A machine-learned model estimated all of the following values to approximate the stated functional; they are not calculations or measurements. Some random noise has been added.

We report the ML-predicted r2SCAN segregation energy (final minus initial energy as the dopant leaves the semiconductor interior for the best interface site) for Se at a site normally held by Si at the buried interface of YPt2-covered Si(001) (remark: an idealized interface) as -1.48 eV.
Here the interfacial dopant segregation energy for an interstitial vanadium atom located at the Si(111)/V4As3 boundary (remark: an idealized interface) is given by ML-predicted r2SCAN as about -1.5 eV.
Estimated dopant segregation energy for the Al interstitial sitting between the Ir2Si film and the Si(111) surface (remark: an idealized interface) (ML-predicted r2SCAN): -4.2 eV.
Within the ML-predicted HSE06 approximation, the pair stabilization energy (energy saved by combining two neutral defects into a neutral complex) for O at a site normally held by Te next to one Hf atom in place of a host Cd atom in CdTe takes the value about 1.6 eV.
The entry for Nb(110) on Ta-ended CuAl2-type Ta2B(001) with Al at a dose of 1.2e15 cm^-2 where the two meet (remark: not checked against measurements) records the ML-predicted r2SCAN work of separation (relaxed, with the impurity staying on whichever surface gives the lower energy) as 3.7 J/m2.
The ML-predicted r2SCAN data give the separation energy per unit area (after relaxation, impurity kept on the side that minimizes the energy) for tugarinovite-type MoO2(010) covered first with 6.8 atoms of S per square nanometre and then with Au(001) (remark: not checked against measurements) as 0.1 J/m².
ML-predicted r2SCAN film-substrate work of separation (including relaxation, with the impurity remaining on the surface where it is more stable) for an overlayer of Mo(110) on TaN-ended Ta2N(10-11) (ε-Fe2N structure) with N at 1/3 monolayer coverage at the buried interface (remark: not checked against measurements): 2.8 J/m².
The ML-predicted HSE06 data give the pairwise binding energy for substitutional N on the O site next to Br substituting for O in α-Al2O3 (remark: all defects neutral) as 4.82 eV.
With ML-predicted HSE06, the pairing energy (isolated neutral defects minus neutral pair, positive if bound) for substitutional Na on the Al site as a nearest neighbour of Al at an interstitial site in LaAlO3 (R-3c) is 6.38 eV.
This section concerns hexagonal La2O3 containing Ga on the La sublattice and the As_O substitutional defect as nearest neighbours (remark: all defects neutral), whose pairwise binding energy in ML-predicted HSE06 is 0.95 eV.
Using ML-predicted r2SCAN, we find that the best-site segregation energy (interface minus semiconductor interior) for the Zn_i defect at the junction of alpha-FeSi2 (tetragonal) and Si(001) (remark: an idealized interface) is -1.8 eV.
For reference, the ML-predicted HSE06 total vacancy-dopant binding energy for the dopant-decorated vacancy Al2TeV in Si (remark: all defects neutral) is about 5.45 eV.
Estimated pairing energy (isolated neutral defects minus neutral pair, positive if bound) for an extra Li atom on the monolayer with the Be-on-Te substitution as its nearest neighbour in monolayer MoTe2 (ML-predicted HSE06): about 1.7 eV.
System: P substituting for O paired with a single Zr atom replacing Sn at nearest-neighbour distance in rutile SnO2 (remark: all defects neutral); functional: ML-predicted HSE06; pair binding energy: -0.69 eV.
ML-predicted r2SCAN puts the relaxed interfacial work of separation for the interface between Au(111) and B-ended aluminium diboride-type NbB2(0001) containing C at a dose of 1.2e15 cm^-2 (remark: not checked against measurements) at 0.1 J/m2.
Note that the ML-predicted r2SCAN segregation energy (minimum dopant energy over interface sites minus its energy within the semiconductor) for P on the Si sublattice placed at the HfGe-on-Si(111) interface (remark: an idealized interface) is about -0.72 eV.
At the ML-predicted HSE06 level, the total binding energy for a vacancy whose nearest neighbours include one Mg and three Be in Ge (remark: all defects neutral) is 3.2 eV.
With exchange and correlation described by ML-predicted r2SCAN, the segregation energy (minimum dopant energy over interface sites minus its energy within the semiconductor) for an interstitial Na atom at the Ge(111) face beneath a layer of Nb (remark: an idealized interface) is -0.86 eV.
